According to ML-HSE06 + SOC, Ga0.5Al0.5P/AlP0.875As0.125 on Al0.8125Ga0.1875P(001) (remark: this method failed a lab check) has an E_v(Al0.5Ga0.5P) - E_v(AlAs0.125P0.875) of 0.19 eV.
At the ML-HSE06 + SOC level, Ge0.75Si0.25/Ge0.125Si0.875 on Ge(110) (remark: this method failed a lab check) shows an E_v(Si0.25Ge0.75) - E_v(Si0.875Ge0.125) of 0.33 eV.